Machine-learning estimates, not calculations

formula & system & theory & binding energy of the pair in charge state +2 [eV] \\
\hline
monoclinic HfO2 & extra Ni atom between lattice sites next to Ta on the Hf sublattice & ML-HSE06 & -0.16 \\